Within ML-r²SCAN, the (201) face of orthorhombic Ta₅Sb [Cmmm] is found to have a surface energy γ of 2.15 J/m^2.